Machine-learning estimates, not calculations

hexagonal NbSe2(0001) on tetragonal MnIr(101) / ML-r2SCAN+rVV10 / work of separation 1.71 J/m²
α-B6O(10-11) on trigonal TiS2(0001) / ML-r2SCAN+rVV10 / work of separation 1.46 J/m²